Properties predicted by machine learning for real and hypothetical materials

- Cr2 O8 Rb1 Y1 (I-4, No. 82): ML-r2SCAN largest harvesting figure 0.36 GPa